Estimates from a network trained on simulations for known or invented materials (not simulated directly).

Calculations on BiS3Y in P2_1/m with ML-r²SCAN and r²SCAN+rVV10 yield an ionic dielectric constant of 13.8. With ML-r²SCAN, we obtain for LaN3Ta in P2_1/c an ionic dielectric constant of 39.6. Calculations on MoNiO6Sb in C2/c with ML-r²SCAN+U and HSE06 yield an ionic dielectric constant of 11.9. With ML-r²SCAN+U and HSE06, we obtain for O5Ti2Zr in C2/c an ionic dielectric constant of 19.9.